Ni2VRe2SbO14 (P-31c)
functional: ML-r2SCAN+U+rVV10
enthalpy of formation: -1.66 eV per atom

In<sub>0.125</sub>Al<sub>0.4375</sub>Ga<sub>0.4375</sub>N/Ga<sub>0.75</sub>In<sub>0.25</sub>N heterojunction grown on AlN(0001)
functional: ML-HSE06 with spin–orbit coupling
remark: this method failed a lab check
conduction band lineup (In<sub>0.25</sub>Ga<sub>0.75</sub>N measured from In<sub>0.125</sub>Al<sub>0.4375</sub>Ga<sub>0.4375</sub>N): -0.78 eV

CuWO3 (C2/m)
functional: ML-r2SCAN+U
G: 31.6 GPa

Si3N4 (P63/m), Nb on Si's site, in the growth that favours it most
functional: ML-r2SCAN with HSE06 band edges
remark: further charges may be stable
defect formation enthalpy with the Fermi energy at midgap: 2.96 eV